Approximate values: calculated results with some random noise added.

The entry for the antimony-vacancy pair (Sb_Si–V_Si) in zinc-blende Si0.5Ge0.5 (long-range-ordered alloy) (remark: Sb_Si–v_Si(+1) can rearrange into a lower defect; Sb_Si–v_Si(0) can rearrange into a lower defect; Sb_Si–v_Si can rearrange into a lower defect) records the approximate HSE06 (1+/0) thermodynamic transition level above the valence band edge as 0.22 eV.
With exchange and correlation described by approximate PBE0, the (4-/5-) thermodynamic transition level above the valence band edge for the scandium-tantalum pair (Sc_Hf–Ta_Hf) in o-hafnium oxide (Pca2_1, no. 29) (remark: some electrons of Sc_Hf–Ta_Hf(-4) may be the host's own; some electrons of Sc_Hf–Ta_Hf(-5) may be the host's own; Sc_Hf–Ta_Hf(-5) may not be converged) is about 5.67 eV.
Going by approximate PBE0, the (0/1-) thermodynamic transition level above the valence band edge for the fluorine vacancy (V_F) in α-calcium fluoride should be about 8.50 eV.
Result for an oxygen substitutional on carbon (O_C) in 4H-silicon carbide (P6_3mc, no. 186), approximate r²SCAN level, (2+/1+) thermodynamic transition level above the valence band edge: about 1.66 eV.
Based on approximate r²SCAN, the (0/1-) thermodynamic transition level above the valence band edge for the tin-vacancy pair (Sn_Hf–V_O) in monoclinic hafnium oxide (P2_1/c, no. 14) is estimated at about 3.13 eV.
